Rough figures, taken from calculations and perturbed at random.

For the work of separation W$_{sep}$ for Cu$_2$MgSiS$_4$(010) on InBr(010), the approximate r²SCAN+rVV10 value is 0.79 J/m².
As for NaScO$_2$(10$\bar{1}$4) on cubic LaAlO$_3$(110), the work of separation W$_{sep}$ with approximate r²SCAN+rVV10 comes out at about 1.09 J/m².
With exchange and correlation described by approximate r²SCAN+rVV10, the work of separation W$_{sep}$ for TiAl$_3$(112) on BaPdS$_2$(010) (remark: this method failed a lab check: work of separation) is about 1.10 J/m².
Applied to Os(0001) on Si3N4(0001) (β-silicon nitride structure) (remark: this method failed its lab check), approximate r²SCAN+rVV10 gives the work of separation W$_{sep}$ as about 3.2 J/m².
In the approximate r²SCAN+rVV10 description of NiSi$_2$(110) on YSe(100), the work of separation W$_{sep}$ is about 1.47 J/m².
System: MgGeAs$_2$(101) on MgPdF$_6$(11$\bar{2}$0); functional: approximate r²SCAN+rVV10; work of separation W$_{sep}$: about 3.29 J/m².
As for W(110) on N-ended Ti3AlN(001) (antiperovskite structure), the work of separation W$_{sep}$ with approximate r²SCAN+rVV10 comes out at 3.64 J/m².
We consider Cmcm YGe(001) on Pmc21 InGaN2(010) [wurtzite (10-10)] (remark: this method failed a lab check: work of separation), for which the approximate r²SCAN+rVV10 work of separation W$_{sep}$ is 2.6 J/m².
